Estimates for ideal, clean interfaces

* C(100) (Fd-3m) on top of Cu2ZnSnSe4(100) (I-4): ML-r2SCAN+rVV10 work of separation 2.17 J/m2
* Ho(10-10) (P63/mmc) on top of V(110) (Im-3m): ML-r2SCAN+rVV10 work of separation 3.26 J/m2
* P-3m1 TiTe2(0001) on Fm-3m PrH2(111): ML-r2SCAN+rVV10 work of separation 1.4 J/m2
* In(001) (I4/mmm) on top of SiC2N4(100) (Pn-3m): ML-r2SCAN+rVV10 (remark: this method failed a lab check: work of separation) work of separation 0.65 J/m2
* R-3m Bi(01-12) on Fm-3m ThP(100): ML-r2SCAN+rVV10 work of separation 1.03 J/m2
* Y3Ge4(001) (Cmcm) on top of Ta(100) (Im-3m): ML-r2SCAN+rVV10 work of separation 3.25 J/m2
* P63/mmc Sr(0001) on P-3m1 HfSe2(0001): ML-r2SCAN+rVV10 (remark: this method failed a lab check: work of separation) work of separation 1.32 J/m2
* MgWO4(110) (P2/c) on top of ZnTe(110) (F-43m): ML-r2SCAN+rVV10 work of separation 0.23 J/m2